Surrogate-model predictions

## InGaZnO4 (P2/m), Fe atom occupying an In site paired with a Zr_In substitution, an ordered alloy
ML-HSE06 results
stabilization energy of the pair in Fe_In(-1) + Zr_In(+1) → Fe_In–Zr_In(0): 0.51 eV

## monoclinic ZrO2 (P21/c), substitutional Ba on the Zr site paired with Na at an interstitial site at nearest-neighbour distance
ML-HSE06 results
pair binding energy for a Fermi level at the host's own trapped hole's level: -0.3 eV

## quartz-type GeO2, first-neighbour pair formed by one H atom in an interstitial position and a single Mo atom replacing Ge
ML-predicted HSE06 results
binding energy associated with Mo_Ge(0) + H_i(-1) → Mo_Ge–H_i(-1): 0.94 eV

## bixbyite Sc2O3, aluminum on the scandium site next to substitutional potassium on the scandium sublattice
ML-estimated HSE06 results
binding energy of the +2 complex: 1.03 eV

## α-quartz SiO2 (P3221), Mg on Si's site next to a vacancy of Si
ML-predicted HSE06 results
binding energy associated with Mg_Si(0) + v_Si(0) → Mg_Si–v_Si(0): 3.58 eV

## orthorhombic Si2N2O, complex of Re on the Si site and the O vacancy
surrogate HSE06 results
binding energy, neutral complex from neutral partners: 1.43 eV

## zinc-blende SiC, Bi on the C site next to a F interstitial
ML-HSE06 results
equilibrium binding energy at the conduction band's bottom: 1.02 eV

## bixbyite In2O3 (Ia-3), S on O's site next to Zn on In's site
ML-estimated HSE06 results
stabilization energy of the pair in S_O(+2) + Zn_In(-1) → S_O–Zn_In(+1): 1.71 eV

## zinc-blende CdTe (F-43m), phosphorus on the tellurium site next to an extra, interstitial copper atom
ML-HSE06 results
binding energy when E_F lies at the conduction band's bottom: 0.61 eV

## h-BN, Zr occupying one B site with Na at an interstitial site as its nearest neighbour
surrogate HSE06 results
binding energy with the Fermi level at the valence band's top: -0.32 eV

## CaF2 (Fm-3m), one Na atom in an interstitial position directly beside Y occupying one Ca site
ML-HSE06 results
complex binding energy, Y_Ca(+1) + Na_i(+1) → Y_Ca–Na_i(+2): -0.39 eV

## HfZrO4 (Pc), Na_Hf-W_Hf complex, an ordered alloy
ML-HSE06 results
energy released by the reaction Na_Hf(-3) + W_Hf(0) → Na_Hf–W_Hf(-3): 0.12 eV